# Values estimated by a neural network for possibly hypothetical materials (not calculations)

Formula	Space group	Functional	Estimated VBM–CBM gap [eV]
HfZrTi2Ge2C2	Pc	ML-HSE06	0.00
CoP	Pnma	ML-HSE06	0.00
K2Mn2VO4(AsO4)	R3	ML-HSE06	3.73
NaFe(SeO4)(OH)	P21/c	ML-HSE06	3.07
BiSb3F20	C2	ML-HSE06	4.49
Rb8Ce4PaNb3In16	P2/m	ML-HSE06	0.00
Si2H10N2O6P2Zn2	P21/c	ML-HSE06	6.13
Nb3Pt3Sb4	I-43d	ML-HSE06	0.54